These calculated values have been blurred a little, so none is exact

[approximate HSE06] α-alumina, Si_Al–N_O pair: (0/2-) charge transition level below the CBM = 0.59 eV
[approximate HSE06] baddeleyite-type hafnium oxide, H_i–In_Hf pair: (0/2-) charge transition level below the CBM = 0.96 eV
[approximate HSE06] β-silicon nitride, C_Si–C_Si pair: (0/2-) charge transition level below the CBM = 2.36 eV